Estimates for ideal, clean interfaces

* trigonal Ta$_{2}$N(10$\bar{1}$0) on top of hexagonal Hf(10$\bar{1}$0): ML-r²SCAN+rVV10 interfacial work of separation 4.27 J/m^2